ML estimates for real and hypothetical materials (not calculations)

With ML-r²SCAN with HSE06 band edges, we obtain for the point defect Cr_Cu in HgCu2GeS4 (I-42m) (under the most favorable growth conditions for the defect) (remark: further charges may be stable) a midgap formation energy of 1.5 eV. Calculations on the point defect Sr_P in RuP2 (Pnnm) (under the most favorable growth conditions for the defect) with ML-r²SCAN with HSE06 band edges (remark: further charges may be stable) yield a midgap formation energy of 4.9 eV. Calculations on K vacancy in K4TiSi3NiSn3O14 (C2/m) (in the growth that favours it most) with ML-r²SCAN with HSE06 band edges (remark: further charges may be stable) yield a midgap formation energy of 0.5 eV. With an ML model of the study of a defect (r²SCAN+rVV10, against HSE06's band edges), we obtain for the point defect Al_Hf in HfO2 (Ibam) (remark: further charges may be stable) a defect formation energy (DFE) with EF at the center of the band gap, under defect-favoring growth conditions of 1.0 eV. Calculations on the point defect V_S in Zr9Li9K9Sb2S32 (R-3m) (under the most favorable growth conditions for the defect) with ML-r²SCAN+rVV10 with HSE06 band edges (remark: further charges may be stable) yield a midgap formation energy of 0.8 eV. Calculations on the point defect Pt_Co in CoHfSb (F-43m) with an ML model of the study of a defect (r²SCAN, against HSE06's band edges) (remark: further charges may be stable) yield a defect formation energy (DFE) with EF at the center of the band gap, under defect-favoring growth conditions of 0.1 eV. With ML-r²SCAN with HSE06 band edges, we obtain for the point defect In_Si in Al2Fe3Si3 (P-1) (under the most favorable growth conditions for the defect) (remark: further charges may be stable) a midgap formation energy of 1.4 eV. With ML-r²SCAN with HSE06 band edges, we obtain for the point defect Fe_Mg in TiMgNiO4 (Cmcm) (under the most favorable growth conditions for the defect) (remark: further charges may be stable) a midgap formation energy of 0.1 eV. With an ML model of the study of a defect (r²SCAN, against HSE06's band edges), we obtain for the point defect Ca_Rb in BiRbO3 (Pnma) (remark: further charges may be stable) a defect formation energy (DFE) with EF at the center of the band gap, under defect-favoring growth conditions of -0.1 eV. With ML-r²SCAN with HSE06 band edges, we obtain for the point defect V_Te in Sc2Te3 (Fddd) (under the most favorable growth conditions for the defect) (remark: further charges may be stable) a midgap formation energy of 1.6 eV. Calculations on O on P's site in In2AlP3 (Imm2) (in the growth that favours it most) with ML-r²SCAN+rVV10 with HSE06 band edges (remark: further charges may be stable) yield a midgap formation energy of 2.6 eV. Calculations on Se vacancy in Li2MgSiSe4 (Pmn21) (in the growth that favours it most) with ML-r²SCAN with HSE06 band edges (remark: further charges may be stable) yield a midgap formation energy of 2.2 eV.